Approximate values from a learned model for materials that may not exist

## Nd<sub>2</sub>WO<sub>6</sub> (neodymium oxytungstate) (space group P2/c)
ML-r2SCAN+U results
enthalpy of formation: -3.26 eV/atom

## Sc3AlB4Rh8 (space group P6222)
ML-r²SCAN results
bulk modulus K: 216 GPa

## NiCu<sub>4</sub>P<sub>2</sub>O<sub>8</sub> (space group P-1)
ML-r²SCAN results
electron band mass: 2.73 m_e

## 1L BiOBr/Sc (0001) interface
ML-r2SCAN+rVV10 results
rigid work of separation: 1.64 J/m²

## Sr<sub>81</sub>B<sub>19</sub> amorphous alloy (density 2.525 g/cm³)
ML-r²SCAN results
remark: a learned potential made the glass
static relative permittivity: 14.6

## Ta<sub>2</sub>Zr<sub>4</sub>KSbO<sub>14</sub> (space group P2<sub>1</sub>)
ML-HSE results
ε<sub>∞</sub>: 4.47

## amorphous SiO<sub>2</sub>/HfO<sub>2</sub> gate stack with 3.6×10¹⁴ cations/cm² in its 50% In–50% Ta oxide dipole layer
ML-r²SCAN results
remark: a learned potential made the glass; this method failed a lab check; the HfO2 is largely crystalline
threshold voltage shift ΔV<sub>th</sub>: -0.124 V

## TlVO3 (space group Pnma), at 300 K
ML-r²SCAN results
lattice thermal conductivity without isotope scattering: 0.86 W/(m K)

## ordered Ca<sub>3</sub>Al<sub>0.5</sub>Ga<sub>1.5</sub>Ag<sub>2</sub>N (space group Cmmm)
ML-r²SCAN results
Drude plasma energy ħΩ_p: 3.32 eV

## Nb<sub>4</sub>ZnInC<sub>2</sub> (niobium zinc indium carbide) (space group Fmmm), (100) facet
ML-r²SCAN results
work function: 4.09 eV

## Li<sub>6</sub>Ni<sub>2</sub>CuN<sub>3</sub> (lithium nickel copper nitride) (space group R-3)
ML-r²SCAN results
bulk modulus K: 77 GPa

## Ca3Ge2P4 (space group P21/c), Sn on P's site
ML-r2SCAN with HSE06 band edges results
remark: further charges may be stable
(-/0) thermodynamic transition level above the valence band edge: 0.66 eV